Learned estimates of DFT results for possibly hypothetical materials.

According to ML-r²SCAN+rVV10, MnPdTe<sub>2</sub> [Pmna, orthorhombic] has a predicted electronic band gap E<sub>g</sub> with SOC included of 0.00 eV.

According to ML-r²SCAN+rVV10, La10Zn3In3 [P63/mcm] has a predicted electronic band gap E<sub>g</sub> with SOC included of 0.00 eV.

According to ML-r²SCAN, AlZn<sub>6</sub>Ag [R-3m, rhombohedral] has a predicted electronic band gap E<sub>g</sub> with SOC included of 0.00 eV.

According to ML-r²SCAN+rVV10, Sc<sub>2</sub>Cs<sub>4</sub>Te<sub>3</sub>P<sub>4</sub>S<sub>15</sub> [P-1, triclinic] has a predicted electronic band gap E<sub>g</sub> with SOC included of 1.87 eV.